# Predictions of a model fitted to DFT for known or invented materials (not simulated directly)

With ML-HSE06 with spin–orbit coupling, we obtain for the GaSb0.5As0.5/In0.25Al0.4375Ga0.3125As0.8125P0.1875 heterojunction, (001) orientation, at the in-plane lattice constant of AlAs0.5625Sb0.4375 (remark: this method failed a lab check) a conduction band offset Ec(In0.25Al0.4375Ga0.3125As0.8125P0.1875) − Ec(GaAs0.5Sb0.5) of 0.11 eV.
Calculations on the Ge0.96875Si0.03125/Ge0.5Si0.5 heterojunction, (001) orientation, at the in-plane lattice constant of Si with ML-HSE06 with spin–orbit coupling (remark: this method failed a lab check) yield a conduction band offset Ec(Si0.5Ge0.5) − Ec(Si0.03125Ge0.96875) of -0.20 eV.
With ML-HSE06 with spin–orbit coupling, we obtain for the In0.9375Al0.0625As0.6875Sb0.3125/Zn0.5625Cd0.4375Se0.625Te0.375 heterojunction, (110) orientation, at the in-plane lattice constant of In0.75Ga0.25As (remark: this method failed a lab check) a conduction band offset Ec(Zn0.5625Cd0.4375Se0.625Te0.375) − Ec(In0.9375Al0.0625As0.6875Sb0.3125) of 0.38 eV.
Calculations on the ZnTe0.6875S0.3125/germanium heterojunction, (110) orientation, at the in-plane lattice constant of Ge with ML-HSE06 with spin–orbit coupling (remark: this method failed a lab check) yield a conduction band offset Ec(Ge) − Ec(ZnS0.3125Te0.6875) of -0.36 eV.